Rough figures, taken from calculations and perturbed at random.

The approximate PBE0 data give the transition level above valence band (+1/0) for the B-K pair (B_{Si}–K_{i}) in quartz (SiO2) (P3221) as 2.15 eV.
The transition level below conduction band (-2/-4) obtained with approximate HSE06 for the Si-Sr pair (Si_{Hf}–Sr_{Hf}) in ferroelectric orthorhombic HfO2 (remark: some electrons of Si_Hf–Sr_Hf(-4) may be the host's own) is about 0.94 eV.
For the binding energy (positive if they attract) (between neutral defects) for the Zn-Si pair (Zn_{Si}–Si_{i}) in Si (remark: Zn_Si–Si_i(0) has rearranged away from the named sites), the approximate HSE06 value is 3.53 eV.
Approximate HSE06 + SOC puts the hole barrier from the first layer into the second for Ge/Si0.40625Ge0.59375 on Si0.25Ge0.75(001) at 0.51 eV.
The approximate r2SCAN+rVV10 work of separation for Fddd SrN6(011) on F-43m InP(110) is 0.9 J/m².
Here the top of the highest hop in which the guest moves for Hf migration by the vacancy mechanism in TiO2 (P42/mnm, rutile, on Ti's site, paired with a vacancy of Ti, charge -4) is given by approximate HSE06 as about 2.64 eV.
What does approximate HSE06 + SOC give for the hole barrier from the first layer into the second of Si/Si0.34375Ge0.65625 on a (001) Si0.78125Ge0.21875 substrate? about -0.5 eV.
